# Estimates from a network trained on simulations

[ML-r²SCAN] m-MgB₁₂C₂ (remark: without LO-TO splitting): ω_max(Γ) = 1202 1/cm